Formula & Symmetry & Case & Theory & Remark & Result \\
\hline
La6MoO12 & R-3 & point defect Hf_O, at the defect's most favorable μ limit & ML-r2SCAN with HSE06 band edges & further charges may be stable & defect formation energy with EF halfway between the VBM and CBM 0.91 eV \\
Y2Pt4Ge3Si & P-4m2 & - & ML-DFT-r2SCAN & - & free-carrier plasma frequency 4.79 eV \\
K2Mo2O7 & P-1 & (0 1 1) face, from the bulk band edges & ML-DFT-r2SCAN & - & VBM depth below vacuum 6.70 eV \\
tetragonal K2PtCl4(100) on a tetragonal InGaSb2(112) [zincblende (110)] substrate & - & - & ML-r2SCAN+rVV10 with HSE06 band edges & - & band offset VBM(K2PtCl4) − VBM(InGaSb2) -1.49 eV \\
SiS2 & P-3m1 & (01-12) face & ML-r2SCAN+rVV10 & - & VBM depth below vacuum 6.60 eV \\
AgCuSiTe3 & Cc & - & ML-DFT-r2SCAN & - & K0 50.5 GPa \\
PaRuGe & P21/m & (001) surface & ML-DFT-r2SCAN & - & workfunction 3.55 eV \\
CrTa2S6 & P-31m & (11-22) surface & ML-DFT-r2SCAN & - & workfunction 5.28 eV \\
NaNbO3/PbHfO3 heterojunction grown on KTaO3(001) & - & - & an ML model of a dielectric-dependent hybrid with spin–orbit coupling & this method failed a lab check & band offset VBM(NaNbO3) − VBM(PbHfO3) -0.66 eV \\
In0.3125Ga0.6875As0.75P0.25/In0.625Ga0.375As0.1875P0.8125 heterojunction grown on GaAs(001) & - & - & ML-HSE06 with spin–orbit coupling & this method failed a lab check & band offset VBM(In0.3125Ga0.6875As0.75P0.25) − VBM(In0.625Ga0.375As0.1875P0.8125) 0.27 eV \\
GaN(000-1) with a TiC overlayer & - & - & ML-DFT-r2SCAN & - & specific interface energy γi -0.61 J/m2 \\
Sb2WO8 & Cm & - & ML-r2SCAN+U & - & ΔEf -1.70 eV/atom \\